Calculated results with some random noise added

| crystal | symmetry | case | functional | result |
|---|---|---|---|---|
| 4H-SiC | - | Ge on Si's site next to P on Si's site | approximate HSE06 | binding energy (Fermi level at mid-gap) -0.29 eV |
| monoclinic HfO2 | - | Lu on Hf's site next to W on Hf's site | approximate HSE06 | binding energy (positive if they attract) (Lu_Hf(-1) + W_Hf(-1) → Lu_Hf–W_Hf(-2)) -0.07 eV |
| α-Al2O3 | R-3c | nearest-neighbour pair of a single Mg atom replacing Al and F on the O sublattice | approximate HSE06 | binding energy for all-neutral constituents 8.02 eV |
| wurtzite GaN | - | complex of B at a Ga site and an extra, interstitial H atom | approximate HSE06 | binding energy, neutral complex from neutral partners 1.81 eV |